Estimates, from a fitted model

# ML-estimated band gap [eV]; ML-estimated highest phonon frequency [THz]; ML-estimated energy of formation [eV per atom]
R-3m AgNd0.79La0.21Se2 is 1.67 5.55 -1.41
C2/m Sr₂Cu₂HfS₅ is 1.60 10.1 -1.63
Zn2CuAs1.4P0.6O8 is 3.08 32.4 -1.70
BaCa(MoO₄)₂ is 4.43 27.2 -2.67
CaEu₂O₄ is 3.62 16.5 -3.38
SmLuO3 is 5.45 18.8 -3.85
Er₂SI₂O₁₁ is 4.52 32.2 -1.92
I4₁/amd Pr₀.₁Lu₀.₉PO₄ is 8.53 32.2 -3.39